Estimates, from a fitted model

For each compound: ML-estimated lattice constant [Å]; ML-estimated hardness H [HV]; ML-estimated elastic modulus [GPa]; ML-estimated highest phonon frequency [cm⁻¹]
RbHo$_{0.95}$Er$_{0.05}$Se$_2$ [No. 166] | 4.210, 169, 61, 180
PrFeNi [No. 129] | 6.126, 365, 63, 230
PrRuSbO [P4/nmm] | 4.204, 563, 121, 450
CrGaFe$_{0.8}$Co$_{1.2}$ [No. 216] | 5.806, 519, 196, 260
Gd2WAl4Ge2 [I4/mmm] | 4.422, 482, 137, 360
BaMn$_2$Tl$_2$O$_8$ [No. 166] | 5.728, 556, 107, 720
SbBr$_4$ [No. 141] | 10.39, 59, 13.0, 260
In$_3$F [No. 139] | 4.589, 84, 31.4, 190
MgCr$_{1.64}$Rh$_{0.36}$O$_4$ [No. 227] | 8.36, 1261, 191, 670
Sm2CBr [P63/mmc] | 3.749, 422, 100, 410
CaYbC$_4$N$_7$ [No. 186] | 7.98, 692, 85, 2300
TaSe [No. 229] | 3.522, 380, 147, 220
LaSb$_{0.8}$In$_{0.2}$Te [No. 129] | 5.115, 271, 78, 170
Cu$_{1.38}$Zn$_{1.62}$InS$_4$ [No. 216] | 5.376, 281, 77, 340
LiCo$_3$Zn$_2$O$_8$ [No. 227] | 7.80, 1020, 160, 660
Sc$_{0.03}$Ta$_{0.97}$Al$_3$ [No. 139] | 3.842, 376, 244, 360
Gd$_2$CrAsO$_7$ [No. 227] | 8.43, 1034, 197, 790
NdFeSbO [No. 129] | 4.107, 441, 104, 430
Ca$_{0.29}$Sr$_{0.71}$Co$_{0.624}$Ni$_{1.266}$As$_2$ [No. 139] | 4.063, 472, 89, 270
Si$_7$Bi$_4$Pb [No. 164] | 5.455, 299, 66, 390
MgAl$_2$ [No. 194] | 4.695, 180, 69, 300
Cs$_2$Sn$_{0.91}$In$_{0.02}$I$_{5.98}$ [No. 225] | 11.77, 68, 12.9, 170
GdCu$_{0.22}$Ga$_{1.78}$ [No. 194] | 6.174, 426, 125, 250
Fe0.95Mn0.05Pt [P4/mmm] | 2.893, 355, 232, 240